crystal & space group & system & theory & remark & result \\
\hline
triclinic YCuS2 (001) surface & P-1 & - & an ML model of the study of adsorption in HSE06+D4 (starting from r2SCAN's structures) & - & energy of adsorption of oxygen from D4-corrected HSE06 1.71 eV \\
Te dissolved in Cu at 800 K & - & - & ML-r2SCAN meta-GGA & - & grain boundary segregation free energy -0.92 eV \\
orthorhombic Ca5(BO3)3F & Pnma & - & ML-r2SCAN meta-GGA & - & formation energy per atom -3.25 eV per atom \\
trigonal CaNi2F6 (10-11) surface & P-31m & from the bulk band edges & ML-r2SCAN meta-GGA & - & valence band maximum below the vacuum level 7.73 eV \\
InP0.5625Sb0.4375/In0.5Ga0.5As0.25P0.3125Sb0.4375 on GaSb(001) & - & - & ML-HSE06+SOC & this method failed a lab check & conduction band offset ΔE_c (positive if lower in the first layer) -0.03 eV \\
trigonal BaMgCoF7 & P3 & - & ML-r2SCAN+U & without LO-TO splitting & top zone-centre optical mode 583 1/cm \\
a-Si–Y–O–N (31.5 at.% Si, 6.4 at.% Y, 41 at.% O and 21.1 at.% N) & - & - & ML-r2SCAN meta-GGA & a learned potential made the glass & per-atom formation energy -2.34 eV per atom \\
trigonal TiTa13C7 & P3 & - & ML-r2SCAN meta-GGA & - & plasma energy 2.76 eV \\
orthorhombic Hf4ZrC2 (023) surface & Cmcm & - & ML-r2SCAN meta-GGA & - & surface energy σ 2.18 J m⁻² \\
Y(0001) coating on AlN(11−20) (wurtzite type) & - & - & ML-r2SCAN+rVV10 with HSE06 band edges & - & Schottky barrier height for electrons 2.31 eV \\
La24ErGa7O48 & Cm & - & ML-HSE06 hybrid DFT & 4f levels left out & predicted band gap 5.19 eV \\
hexagonal Ba2CuAuGe2 & P-6m2 & - & ML-r2SCAN+rVV10 & - & modulus of rigidity (G) 25.5 GPa \\
MoSi2(110)/single-layer ZrSe3 junction & - & - & ML-r2SCAN+rVV10 & - & unrelaxed work of separation W_sep 1.48 J m⁻² \\
tetragonal Sc2CrSbF10 & P4/nmm & - & ML-r2SCAN+U & - & formation energy per atom -3.41 eV per atom \\
amorphous Sb19Te8Se73 & - & - & an ML model of a learned potential & - & mass density 4.89 g/cc \\
a-Al2O3 with a crystalline Ta3Be metal gate & - & - & ML-r2SCAN meta-GGA & a learned potential made the glass; this method failed a lab check & effective metal work function 3.92 eV \\
hexagonal LaB2 & P6/mmm & - & ML-r2SCAN meta-GGA & without LO-TO splitting & top zone-centre optical mode 595 1/cm \\
film of TiO2(110) [P4_2/mnm] on cubic NiO(100) & - & - & ML-r2SCAN+rVV10 & this method failed a lab check & work of separation W_sep 0.93 J m⁻² \\
Cu(110)/single-layer WS2 junction & - & - & ML-r2SCAN+rVV10 with HSE06 band edges & this method failed a lab check & Schottky barrier height for electrons 0.56 eV \\
Pb(001) coating on SiO2(0001) (quartz structure) & - & - & ML-r2SCAN+rVV10 with HSE06 band edges & - & Schottky barrier height for electrons 1.84 eV \\
a-GaGePSe (atomic ratio Ga:Ge:P:Se = 19:12:6:63) & - & - & ML-r2SCAN+D3 & a learned potential made the glass & predicted E_g excluding tail states 1.71 eV \\
monoclinic Ti11Nb9O16 & C2/m & - & ML-r2SCAN meta-GGA & - & intrinsic resistivity at 300 K 71 micro-ohm cm \\
a-Al2O3 with a crystalline V3NbC4 metal gate, interfacial oxygen 7 nm⁻² & - & - & ML-r2SCAN meta-GGA & a learned potential made the glass & unrelaxed work of separation 2.03 J m⁻² \\
cubic LaSe(100) on tetragonal ZnF2(100), lattice match 2 & - & - & ML-r2SCAN+rVV10 with HSE06 band edges & this method failed a lab check & Schottky barrier height for electrons 0.30 eV \\